A fitted model's guesses for possibly hypothetical materials

[ML-HSE06] rubidium lanthanum tungstate (space group No. 122): high-frequency dielectric constant = 3.1
[ML-HSE06] La2Pd2S5 (space group No. 12): high-frequency dielectric constant = 8
[ML-r2SCAN] Li7Ca14Cu3Re7N29 (space group No. 11): electronic dielectric permittivity ε_el (r2SCAN meta-GGA) = 5.6
[ML-HSE06] Ac3Mn2Fe2Bi3S14 (space group No. 82): high-frequency dielectric constant = 7.4
[ML-r2SCAN] ZrTaAs3O9 (space group C2/m): electronic dielectric permittivity ε_el (r2SCAN meta-GGA) = 4.0
[ML-HSE06] CaBiO4 (space group P21/c): high-frequency dielectric constant = 4.4
[ML-r2SCAN and r2SCAN+rVV10] LiHgI3 (space group No. 82): high-frequency dielectric constant = 4.4
[ML-HSE06] Rb3AcBi2Se6 (space group C2/m): high-frequency dielectric constant = 6.5
[ML-HSE06] Zr7TiPo16O48 (space group No. 166): high-frequency dielectric constant = 5.5
[ML-r2SCAN] ordered MgTe0.875S0.125 (space group No. 216): electronic dielectric permittivity ε_el (r2SCAN meta-GGA) = 4.8
[ML-r2SCAN] Ni3Sn2Si3P6 (space group P2): electronic dielectric permittivity ε_el (r2SCAN meta-GGA) = 26
[ML-HSE06] K2Po(OH)6 (space group No. 148): high-frequency dielectric constant = 2.8
[ML-r2SCAN] Sc4O4(OH)2Se (space group No. 166): high-frequency dielectric constant = 4.9
[ML-HSE06] Eu(SeO3)F (space group No. 62): high-frequency dielectric constant = 3.0
[ML-r2SCAN and r2SCAN+rVV10] Tl2ZrS3 (space group P21/m): high-frequency dielectric constant = 9
[ML-r2SCAN] Bi2Sn2S5 (space group No. 164): electronic dielectric permittivity ε_el (r2SCAN meta-GGA) = 17